Estimated by a model fitted to DFT

Within estimated r²SCAN+rVV10, a film of cubic SrZrO3(110) on AgInS2(110) is found to have a work of separation of 1.12 J/m². Within estimated r²SCAN+rVV10, a film of RuIn3(101) on polar orthorhombic ZrO2(110) is found to have a work of separation of 1.16 J/m². 6H SiC(10-10) on P63mc GaN(10-10) was studied in estimated r²SCAN+rVV10, where its work of separation equals 4.09 J/m². Within estimated r²SCAN+rVV10, Pm-3m LaMg(110) on Fm-3m CeO2(110) (remark: this method failed a lab check: work of separation) is found to have a work of separation of 2.88 J/m². Within estimated r²SCAN+rVV10, a film of CoSn(20-21) on Cr2AlC(0001) is found to have a work of separation of 3.96 J/m². Pm-3m FeNi3(110) on Pm-3n Cr3Si(110) was studied in estimated r²SCAN+rVV10, where its work of separation equals 6.11 J/m². a film of CoPt(101) on B6O(0001) was studied in estimated r²SCAN+rVV10 (remark: this method failed a lab check: work of separation), where its work of separation equals 3.72 J/m². the rock salt-structured HfC(001)–Pb(001) interface was studied in estimated r²SCAN+rVV10 (remark: this method has passed no lab check, and failed one on pairs that react), where its work of separation equals 1.05 J/m². Within estimated r²SCAN+rVV10, a film of WSi2(110) on HfRu(100) is found to have a work of separation of 4.84 J/m². Within estimated r²SCAN+rVV10, Pnma Nb2C(100) on Fm-3m DyH2(110) is found to have a work of separation of 2.72 J/m². P63/mmc Ti3Al(10-10) on R-3m RbLaS2(0001) was studied in estimated r²SCAN+rVV10 (remark: this method failed a lab check: work of separation), where its work of separation equals 0.31 J/m². the TiO2(001) (brookite type)–Be(0001) interface was studied in estimated r²SCAN+rVV10 (remark: this method failed a lab check: a work of adhesion's change between two substrates), where its work of separation equals 1.43 J/m². Within estimated r²SCAN+rVV10, a film of NaI(100) on NdN(100) is found to have a work of separation of 0.38 J/m². Within estimated r²SCAN+rVV10, a film of AuSn(10-10) on Ba2Nb5O9(001) is found to have a work of separation of 1.05 J/m². a film of TaN(11-20) [P-62m] on Y6WO12(11-20) was studied in estimated r²SCAN+rVV10 (remark: this method failed a lab check: work of separation), where its work of separation equals 1.26 J/m². a film of Re(10-11) on Cu(110) was studied in estimated r²SCAN+rVV10, where its work of separation equals 3.89 J/m². Within estimated r²SCAN+rVV10, a film of TbHg(111) on Ti6Ge5(110) is found to have a work of separation of 2.82 J/m². a film of Nb4O5(201) on TiTe2(0001) was studied in estimated r²SCAN+rVV10, where its work of separation equals 0.79 J/m². a film of Cu(110) on ErAuSn(110) was studied in estimated r²SCAN+rVV10 (remark: this method failed a lab check: work of separation), where its work of separation equals 2.62 J/m². Within estimated r²SCAN+rVV10, a film of Mn2Au(001) on Pd5B2(201) is found to have a work of separation of 3.31 J/m². Within estimated r²SCAN+rVV10, a film of Mg(10-10) on hexagonal ZnS(10-10) (remark: this method failed a lab check: work of separation) is found to have a work of separation of 0.87 J/m². a film of Nb3Si2(100) on AgCd2GaS4(100) was studied in estimated r²SCAN+rVV10 (remark: this method failed a lab check: work of separation), where its work of separation equals 2.75 J/m². Within estimated r²SCAN+rVV10, Fm-3m Co(111) on Pm-3m TbMg(110) is found to have a work of separation of 3.08 J/m². a film of Pd2B(101) on Nb5Ge3(101) was studied in estimated r²SCAN+rVV10, where its work of separation equals 3.79 J/m². Within estimated r²SCAN+rVV10, Pnma Ni2Si(101) on Pnma MgB4(100) (remark: this method failed a lab check: work of separation) is found to have a work of separation of 2.39 J/m². a film of La2SiO5(100) on RbI(100) was studied in estimated r²SCAN+rVV10, where its work of separation equals 0.64 J/m². Within estimated r²SCAN+rVV10, a film of Y2Si2O7(110) on MgS(100) is found to have a work of separation of 0.8 J/m². a film of Cs2Se3(010) on SrCN2(01-12) was studied in estimated r²SCAN+rVV10, where its work of separation equals 0.26 J/m². a film of Mo(100) on Ti3AlC2(0001) was studied in estimated r²SCAN+rVV10, where its work of separation equals 4.25 J/m². a film of Tc(0001) on Pd2Si(11-21) was studied in estimated r²SCAN+rVV10, where its work of separation equals 4.09 J/m². Within estimated r²SCAN+rVV10, a film of Ti8C5(0001) on CoSn2(110) is found to have a work of separation of 3.46 J/m². Within estimated r²SCAN+rVV10, a film of Sr3SnO(100) on AlN(10-10) (remark: this method failed a lab check: work of separation) is found to have a work of separation of 1.78 J/m².